Estimates, from a fitted model

Each compound, then its ML-estimated band gap [eV]
hexagonal MoS₁.₅₉Se₀.₄₁ (P6₃/mmc, No. 194) = 1.81
PbBiO₂Cl₀.₂Br₀.₈ = 2.46
B2Ba2S4.95Se0.25Zn0.2 = 3.28
BaCs2SnS4 = 3.35
HgAg₀.₀₄Te₄Tl₁.₉₆Ge = 0.55
Ba3Se3ClTe8 = 1.00
RbKS = 2.85
CsPbBr1.4I1.6 = 2.09